Estimated by a model fitted to DFT

ML-estimated r2SCAN+rVV10 gives P6_3/mmc Pm(0001)/P-62m Pd2Si(0001) a separation work of 3.49 J/m^2.

ML-estimated r2SCAN+rVV10 gives Pm-3m Ti3AlC(100) on Pm-3m ScPd3(100) a separation work of 4.75 J/m^2.

ML-estimated r2SCAN+rVV10 predicts that I4/mcm Mo2B(101) on P4/mmm CoPt(100) has a separation work of 5.82 J/m^2.

ML-estimated r2SCAN+rVV10 predicts that Pm-3m TmTl(100)/C2/m Nb6C5(110) has a separation work of 3.43 J/m^2.

ML-estimated r2SCAN+rVV10 predicts that I4/m Nb5Te4(100)/P6/mmm ScB2(11-20) has a separation work of 1.05 J/m^2.

ML-estimated r2SCAN+rVV10 predicts that P3_221 CaIr2P2(10-10)/Cc Cu2GeSe3(010) has a separation work of 1.39 J/m^2.

ML-estimated r2SCAN+rVV10 gives P6/mmm BaAg5(11-21)/Pm-3m PdCu3(110) a separation work of 2.43 J/m^2.

ML-estimated r2SCAN+rVV10 gives P4_2/mnm TiO2(101)/R-3m Cs2O(0001) a separation work of 0.47 J/m^2.

ML-estimated r2SCAN+rVV10 predicts that Pm-3m UO3(110)/F-43m GaAs(110) has a separation work of 1.05 J/m^2.

ML-estimated r2SCAN+rVV10 predicts that Pnma FeB(001) on P6/mmm VB2(10-12) has a separation work of 3.84 J/m^2.

ML-estimated r2SCAN+rVV10 predicts that Fm-3m Ag(100)/P6_3/mmc K3Sb(10-11) (remark: this method failed a lab check: work of separation) has a separation work of 0.8 J/m^2.

ML-estimated r2SCAN+rVV10 gives P-3m1 Sc2C(0001) on I41/amd Mg2NF(001) (remark: this method failed a lab check: work of separation) a separation work of 1.41 J/m^2.